Estimates, from a fitted model

Columns: ML-estimated mean atomic volume [Å³]; ML-estimated Debye temperature θ_D [kelvin]; ML-estimated bulk modulus [GPa]; ML-estimated maximum zone-centre phonon frequency [wavenumbers]; ML-estimated hardness H [gigapascals]
NaPH2I2O9: 12.87 290 32.9 1862 2.44
TlCo2F5: 14.26 290 55 518 2.45
CuH3Ta5SNBr: 13.49 280 104 1551 5.9
Mn3Mg3Sb2S10: 21.9 290 47.9 371 2.12
Cs4C9Se9: 28.1 130 10.4 1513 1.28
Ba6Si3H2O13: 15.25 320 73 1665 5.0
Cs3P5O9: 20.7 200 16.0 1093 2.35
Ti2BaO4: 12.63 500 138 662 9.9
Li2MnC5OF6: 12.14 330 32.8 1531 2.20
AgTb2KS4: 24.0 250 57 291 2.29
KTi3: 26.4 250 32.8 286 1.44
Cs2WCl4.11O1.89: 27.9 120 11.5 929 0.94
NiBP2HPbO9: 10.82 470 83 1828 6.1
Tl6ZnBr10: 33.4 110 16.3 167 0.433
Cmcm CeOs2.07Ge0.93N: 15.69 290 184 585 9.4
Ir2PdF12: 13.97 200 21.6 687 2.78
AgI3: 37.5 110 12.5 165 0.55
CaNd2As2IrO9: 14.03 360 105 823 6.0
V12TiMg4HO24: 10.33 580 167 891 11.6
Li4Cu0.81Ni0.19TeO6: 9.38 530 93 722 5.2
CdF4C4N8: 13.45 230 13.4 2302 1.49
Ag2ZnC2O6: 11.33 300 82 1450 2.47
Zn10La3Cl3O13: 14.16 350 96 700 3.86
La2Mg2CdTe6: 31.8 180 38.3 236 1.87